Output of a DFT surrogate for possibly hypothetical materials.

CrF4Zn (P21/c); ML-r2SCAN+U and HSE06; wavenumber ν̃ of the most intense IR line: 422 cm⁻¹